Surrogate-model predictions

With ML-HSE06, we obtain for interstitial Co diffusion in zincblende zinc sulfide (F-43m, cubic) (net charge 0) a migration barrier of 0.4 eV.
Calculations on interstitial Re diffusion in zincblende zinc selenide (F-43m, cubic) (singly positive) with ML-r2SCAN yield a migration barrier of 1.16 eV.
Calculations on N migration by the interstitial mechanism in HfO2 (P21/c) (monoclinic, charge +3) with ML-r2SCAN yield a migration barrier of 1.87 eV.
With ML-estimated r2SCAN, we obtain for Mn migration by the interstitial mechanism in Si2N2O (Cmc21) (orthorhombic, charge +3) a migration barrier of 0.63 eV.